Within ML-HSE06, a tellurium-on-zinc antisite defect in monoclinic beryllium zinc telluride BeZnTe2 [Cm, monoclinic] (remark: further charges may be stable) is found to have a trap level Et − Ev (0/+) of 0.47 eV.